Estimates for ideal, clean interfaces

[estimated r2SCAN+rVV10] Si(110) (Fd-3m) on a Sb2Te3(0001) (R-3m) substrate: W_sep = 0.74 J m-2
[estimated r2SCAN+rVV10] SrMg(111) (Pm-3m) on an Er2O2Se(0001) (P-3m1) substrate (remark: this method failed a lab check: work of separation): W_sep = 1.28 J m-2
[estimated r2SCAN+rVV10] Pd(100) (Fm-3m) on a TaB(111) (Cmcm) substrate: W_sep = 4.97 J m-2
[estimated r2SCAN+rVV10] VTc(100) (Pm-3m) on a NbAs(001) (I4_1md) substrate: W_sep = 4.77 J m-2
[estimated r2SCAN+rVV10] NbIr3(110) (Pm-3m) on a ThNi2(10-11) (P6/mmm) substrate: W_sep = 4.86 J m-2
[estimated r2SCAN+rVV10] Pb(001) on TiSi2(001) (C49 structure) (remark: this method has passed no lab check, and failed one on pairs that react): W_sep = 1.22 J m-2
[estimated r2SCAN+rVV10] NiSb(10-11) (P6_3/mmc) on a Li(110) (Im-3m) substrate: W_sep = 1.98 J m-2
[estimated r2SCAN+rVV10] TiH2(101) (I4/mmm) on a ZrB2(0001) (P6/mmm) substrate: W_sep = 5 J m-2
[estimated r2SCAN+rVV10] Zr(10-10) (P6_3/mmc) on a RuAs2(001) (Pnnm) substrate (remark: this method failed a lab check: work of separation): W_sep = 4.26 J m-2
[estimated r2SCAN+rVV10] K2MgH4(001) (I4/mmm) on a PbClF(001) (P4/nmm) substrate: W_sep = 0.33 J m-2
[estimated r2SCAN+rVV10] VIr3(111) (Pm-3m) on a Pt(100) (Fm-3m) substrate: W_sep = 4.87 J m-2
[estimated r2SCAN+rVV10] NdOCl(001) (P4/nmm) on a NaBr(110) (Fm-3m) substrate: W_sep = 0.34 J m-2
[estimated r2SCAN+rVV10] Mg(0001) on LaOBr(001) (matlockite structure) (remark: this method failed a lab check: a work of adhesion's change between two substrates): W_sep = 0.2 J m-2
[estimated r2SCAN+rVV10] Co2Al9(001) (P2_1/c) on a CuS(0001) (P6_3/mmc) substrate: W_sep = 1.9 J m-2
[estimated r2SCAN+rVV10] TiN(100) (Fm-3m) on a V2GaC(0001) (P6_3/mmc) substrate: W_sep = 3.12 J m-2
[estimated r2SCAN+rVV10] TbAs(100) (Fm-3m) on a Ta2B(101) (I4/mcm) substrate: W_sep = 2.51 J m-2
[estimated r2SCAN+rVV10] Co2AlSi2(0001) (P-3m1) on a Nd(0001) (P6_3/mmc) substrate: W_sep = 3.8 J m-2
[estimated r2SCAN+rVV10] I-4 Zr3Te(110) on Pm-3m ScPd3(100): W_sep = 4.34 J m-2
[estimated r2SCAN+rVV10] In(110) (I4/mmm) on a LaNbO4(22-1) (C2/c) substrate (remark: this method failed a lab check: work of separation): W_sep = 0.66 J m-2
[estimated r2SCAN+rVV10] YMg(111) (Pm-3m) on a MoS2(0001) (R3m) substrate (remark: this method failed a lab check: work of separation): W_sep = 1.47 J m-2
[estimated r2SCAN+rVV10] VIr3(111) (Pm-3m) on an InBO3(10-11) (R-3c) substrate (remark: this method failed a lab check: work of separation): W_sep = 1.5 J m-2
[estimated r2SCAN+rVV10] Cu(100) (Fm-3m) on a PtCoO2(01-12) (R-3m) substrate: W_sep = 2.45 J m-2
[estimated r2SCAN+rVV10] Pd(001)/Ni2B(112) (CuAl2 structure) stack (remark: this method has passed no lab check, and failed one on pairs that react): W_sep = 3.88 J m-2
[estimated r2SCAN+rVV10] CuPd(110)/SnO2(101) (rutile structure) stack (remark: this method failed a lab check: a work of adhesion's change between two substrates): W_sep = 1.78 J m-2